Properties predicted by machine learning for real and hypothetical materials (not first-principles results)

LaAgZn3 (P4/mmm); ML-r²SCAN; electron-phonon resistivity at 300 K 40 μΩ-cm
As1 Si1 Ti1 (P4/nmm, no. 129); ML-r²SCAN; electron-phonon resistivity at 300 K 20 μΩ-cm
Au1 La2 Ni4 Si3 (P$\bar{4}$m2, no. 115); ML-PBEsol with spin–orbit coupling; electron-phonon resistivity at 300 K 46 μΩ-cm
Ag2 Au1 Cs2 (Immm, no. 71); ML-r²SCAN; electron-phonon resistivity at 300 K 32 μΩ-cm
Ag1 Ba6 Ni1 (P$\bar{3}$1c, no. 163); ML-GGA-PBEsol; electron-phonon resistivity at 300 K 103 μΩ-cm
YSc2AlN (P4/mmm); ML-r²SCAN; electron-phonon resistivity at 300 K 28 μΩ-cm
Sn5 Te4 (I4/m, no. 87); ML-GGA-PBEsol; electron-phonon resistivity at 300 K 50 μΩ-cm
Al2 Fe2 Ge2 Y3 (P$\bar{6}$m2, no. 187); ML-r²SCAN; electron-phonon resistivity at 300 K 108 μΩ-cm
Ac1 Au2 Ba1 Ge2 Mn2 (I4/mmm, no. 139); ML-GGA-PBEsol; electron-phonon resistivity at 300 K 86 μΩ-cm
Mo2 Ta1 (Fd$\bar{3}$m, no. 227); ML-PBEsol with spin–orbit coupling; electron-phonon resistivity at 300 K 14 μΩ-cm
TmMg2N3 (P4/mbm); ML-r²SCAN; electron-phonon resistivity at 300 K 37 μΩ-cm
Ge2 N1 Zn2 (P$\bar{3}$m1, no. 164); ML-r²SCAN; electron-phonon resistivity at 300 K 28 μΩ-cm
Au3 Sr2 V3 (Immm, no. 71); ML-r²SCAN; electron-phonon resistivity at 300 K 84 μΩ-cm
In3 Mn1 (Pm$\bar{3}$m, no. 221); ML-r²SCAN; electron-phonon resistivity at 300 K 23 μΩ-cm
Bi2 Nb1 Zr1 (P4mm, no. 99); ML-r²SCAN; electron-phonon resistivity at 300 K 16 μΩ-cm
Ca2Co9Au (Pmmm); ML-r²SCAN; electron-phonon resistivity at 300 K 18 μΩ-cm
IrRh2Si (P63/mmc); ML-r²SCAN; electron-phonon resistivity at 300 K 24 μΩ-cm
W6ON2 (Pnnm); ML-r²SCAN; electron-phonon resistivity at 300 K 36 μΩ-cm
BaHg2Sn2 (P4/nmm); ML-r²SCAN; electron-phonon resistivity at 300 K 34 μΩ-cm
C2 Cd1 La2 (P4/mbm, no. 127); ML-r²SCAN; electron-phonon resistivity at 300 K 85 μΩ-cm
Fe3 Ti1 (Cmcm, no. 63); ML-PBEsol with spin–orbit coupling; electron-phonon resistivity at 300 K 22 μΩ-cm
Co2 Si2 Zr1 (I4/mmm, no. 139); ML-r²SCAN; electron-phonon resistivity at 300 K 12 μΩ-cm
Mn1 Ru5 V4 (P4/mmm, no. 123); ML-PBEsol with spin–orbit coupling; electron-phonon resistivity at 300 K 41 μΩ-cm
Cu2FeS3 (Pnma); ML-r²SCAN; electron-phonon resistivity at 300 K 87 μΩ-cm
Cu9 K2 Mg6 Ni1 (P6$_{3}$/mmc, no. 194); ML-r²SCAN; electron-phonon resistivity at 300 K 13 μΩ-cm
Ba1 In9 La1 Sn3 Zn3 (P$\bar{1}$, no. 2); ML-GGA-PBEsol; electron-phonon resistivity at 300 K 45 μΩ-cm
Sc1 Sr3 (Pm$\bar{3}$m, no. 221); ML-r²SCAN; electron-phonon resistivity at 300 K 41 μΩ-cm
Br1 N3 Y4 (P3m1, no. 156); ML-r²SCAN; electron-phonon resistivity at 300 K 46 μΩ-cm
Hf1 Mg1 Ni2 (Fm$\bar{3}$m, no. 225); ML-r²SCAN; electron-phonon resistivity at 300 K 14 μΩ-cm
Al1 Cd1 Rh1 (C2/m, no. 12); ML-r²SCAN; electron-phonon resistivity at 300 K 11 μΩ-cm
Bi6 La2 Mg6 Yb3 Zn3 (Fmmm, no. 69); ML-r²SCAN; electron-phonon resistivity at 300 K 73 μΩ-cm
Al2 N4 Ti3 (P$\bar{3}$m1, no. 164); ML-r²SCAN; electron-phonon resistivity at 300 K 47 μΩ-cm